Estimates, from a fitted model

Columns: ML-estimated melting point [kelvins]; ML-estimated energy of formation [eV per atom]; ML-estimated isotropic shear modulus [GPa]; ML-estimated volume per atom [Å³]; ML-estimated Debye temperature [K]
Au1 Cl4 H1: 320 -0.37 5.0 23.6 125
K3(Cu4Te3)2 (C2/m): 979 -0.43 14.3 24.0 173
N2 O6 Pt1: 541 -0.30 14.7 12.94 241
Fe0.93B1.96S0.04: 1789 -0.21 111 7.80 739
N1 O2 Tl1: 514 -0.39 9.0 16.85 159
Bi3 Zr5: 1879 -0.58 40.2 23.6 198
TbOF: 2425 -4.21 70 13.45 405
Dy1 Se1: 2468 -2.08 36.1 23.2 217